ML-r²SCAN with HSE06's shift predicts that glassy Al$_2$O$_3$-SiO$_2$-Na$_2$O (molar ratio 38.5:51.9:9.6) (remark: a learned potential made the glass; this method failed a lab check) has a predicted E$_g$ (Tauc) of 6.00 eV.

ML-r²SCAN gives La$_2$NiPdZn$_4$ (Amm2) a G of 27.0 GPa.

ML-r²SCAN with HSE06 band edges gives H-terminated diamond(111) with a Zr$_2$Si overlayer (remark: this method failed a lab check) an electron barrier height of 4.31 eV.

ML-r²SCAN+rVV10 gives bcc Nb(110) on a tetragonal Ba$_4$As$_2$O(001) substrate (remark: this method failed a lab check) a separation work of 1.25 J/m².

ML-r²SCAN+rVV10 with HSE06 band edges predicts that Cmc21 MoP2(010) on R-3m Bi2Te3(0001) (remark: this method failed a lab check) has an electron barrier height of -0.60 eV.

ML-r²SCAN predicts that the (001) BaGe(SbO$_4$)$_2$ surface (P1) (from the bulk band edges) has an ionisation energy of 5.51 eV.

ML-RPBE gives the (10-10) surface of NiBiPd2Pt7Au28 (P-6m2) a RPBE adsorption energy of OH of 0.84 eV.

ML-r²SCAN+rVV10 with HSE06 band edges gives a substitutional Ti impurity at the Se site in SrSe (strontium selenide) (Fm$\bar{3}$m) (at the defect's most favorable μ limit) (remark: further charges may be stable) a formation energy with the Fermi level at midgap of 2.13 eV.